Q: What does ML-r2SCAN meta-GGA give for TaHf7Y2Ba2Br2O20 [C2/c, monoclinic]?
A: The transverse elastic wave velocity v_t is 2.77 km/s.

Task: estimate the ML-r2SCAN meta-GGA result for Tb3MnB7 [Cmcm].
Answer: transverse elastic wave velocity v_t 4.31 km/s